Compound; Space group; Method; Estimated band-gap energy [eV]
NaNi5CoO8; Immm; ML-r²SCAN+U; 0.0
Zr12Cu6Ge6As9P13; P1; ML-r2SCAN; 0.0
Cr3Hf4Nb; Pmm2; ML-r2SCAN; 0.0
Au5Cr2Pd5; C2/m; ML-r2SCAN; 0.0
Ba2O4Si; P2; ML-r²SCAN+U; 5.0
Sc2CrCo3; P63/mmc; ML-r2SCAN; 0.0
Ag2FeGa2HO6; P2_1/m; ML-r2SCAN; 1.2
Ag2CuSiTe4; I-4; ML-r2SCAN; 0.0